trigonal In5Zn3Sb2As3Se9 [P321] by ML-DFT-r2SCAN -> maximum effective transverse piezoelectric coefficient e31,f 0.145 C/m²